Estimated by a model fitted to DFT

- ferroelectric orthorhombic HfO2, complex of a rhenium atom occupying a hafnium site and strontium in place of one hafnium atom: estimated HSE06 (remark: shallow levels aren't counted) 0/-1 ionization level above the VBM 3.05 eV
- hexagonal GaN, nearest-neighbor pair of a S_N substitution and F substituting for N: ML-estimated HSE06 (remark: shallow levels aren't counted) energy of the +3/+1 transition above the valence band top 1.94 eV
- m-ZrO2, first-neighbour pair formed by one Li atom in an interstitial position and one La atom in place of a host Zr atom: ML-HSE06 binding energy of the neutral pair 4.67 eV
- α-Al2O3, Ti_Al substitutional defect next to Be substituting for Al: surrogate HSE06 binding energy evaluated at the conduction band's bottom -0.37 eV
- wurtzite AlN [P63mc], single Sn atom replacing Al directly beside Mn substituting for Al: ML-predicted HSE06 pair binding energy (Mn_Al(-1) + Sn_Al(-1) → Mn_Al–Sn_Al(-2)) -0.21 eV
- quartz (SiO2) [P3221], V_Si defect paired with a single K interstitial at nearest-neighbour distance: ML-estimated HSE06 binding energy (positive if they attract) (v_Si(0) + K_i(+1) → v_Si–K_i(+1)) 1.13 eV